Surrogate-model predictions

Compound	Space group	System	Functional	Remark	Result
rock-salt MgO	-	vacant O site beside Se replacing an O atom	ML-HSE06	-	binding energy of the complex formed via Se_O(+2) + v_O(+2) → Se_O–v_O(+4) -0.61 eV
monoclinic ZrO2	P21/c	S substituting for O and Si on the Zr sublattice side by side	estimated HSE06	shallow levels aren't counted	ε(+4/+2) above the valence band maximum 1.81 eV
wurtzite AlN	-	As_N-Cl_N pair	estimated HSE06	-	pair binding energy (As_N(0) + Cl_N(+2) → As_N–Cl_N(+2)) 0.06 eV
bixbyite In2O3	-	nearest-neighbour configuration of interstitial Li and one Ni atom in place of a host In atom	ML-predicted HSE06	-	binding energy with pair and constituents neutral 2.08 eV